Within ML-r2SCAN+rVV10, the (110) cubic Al₂CdSe₄ surface in #227 is found to have a surface formation energy of 0.66 J/m².

Within ML-r²SCAN, the (001) triclinic GeO₆Pa₂ surface in #2 (from the bulk band edges) is found to have an ionization potential of 5.93 eV.